{"formula": "NaY2Al7C7", "sg": "P-1", "xc": "ML-DFT-r2SCAN", "E_f [eV atom⁻¹]": -0.30}
{"formula": "Ag2AuTaTe4", "sg": "P-42m", "case": "(100) surface, from the bulk band edges", "xc": "ML-r²SCAN+rVV10", "IP [eV]": 4.32}